{"compound": "Gd3MoH3S2O15", "space_group": "P3", "method": "ML-r2SCAN", "Debye temperature [K]": 382}
{"compound": "ScYCO5", "space_group": "#160", "method": "ML-HSE06", "predicted least direct gap with spin-orbit coupling [eV]": 5.91}
{"compound": "La3MnIn2", "space_group": "Cmmm", "method": "ML-r2SCAN", "colour CIELAB (L*)": 80.6}
{"compound": "La2Zr3O9", "space_group": "C2/c", "system": "at 300 K", "method": "ML-r2SCAN", "four phonon percent of heat carrying phonons scattering": 8.3}
{"compound": "Ga3ZnRh2La2", "space_group": "#8", "method": "ML-r2SCAN", "interband ε2 (2 eV)": 18.2}
{"compound": "W2Ca4O9", "space_group": "#15", "method": "ML-r2SCAN+U and HSE06", "total infrared intensity [km/mol]": 14780}
{"compound": "Ni2BiTe3", "space_group": "#164", "method": "ML-r2SCAN+rVV10", "states at the Fermi level [per eV per atom]": 0.489}
{"compound": "ZnLa2Si3", "space_group": "#25", "method": "ML-r2SCAN", "highest plasma frequency [eV]": 3.56}